Estimated by a model fitted to DFT

Calculations on As migration by the interstitial mechanism in SiC [F-43m] (3C, charge +3) with ML-predicted HSE06 yield a hopping barrier for long-range diffusion of 3.45 eV.